{"formula": "Li6Mg2MnPO13", "sg": "Cm", "xc": "ML-r²SCAN", "effective hole mass [m_0]": 5.9}
{"formula": "CaTi(AsO4)2", "sg": "P-3", "xc": "ML-r²SCAN", "effective hole mass [m_0]": 3.5}
{"formula": "K3Al2Mo2As2O14", "sg": "Pc", "xc": "ML-r²SCAN", "effective hole mass [m_0]": 10.7}
{"formula": "CsRbIrF6", "sg": "P3m1", "xc": "ML-r²SCAN", "effective hole mass [m_0]": 26.3}
{"formula": "Rb3AuBr2", "sg": "I4/mmm", "xc": "ML-r2SCAN+rVV10", "effective hole mass [m_0]": 1.57}
{"formula": "InSrF5", "sg": "Imma", "xc": "ML-r²SCAN", "effective hole mass [m_0]": 4.9}
{"formula": "C8H16W2N2OPtS", "sg": "P-1", "xc": "ML-r2SCAN+rVV10", "effective hole mass [m_0]": 8.6}
{"formula": "Cs2Na2Li12Si17SeO44", "sg": "R3c", "xc": "ML-r2SCAN+rVV10", "effective hole mass [m_0]": 19.4}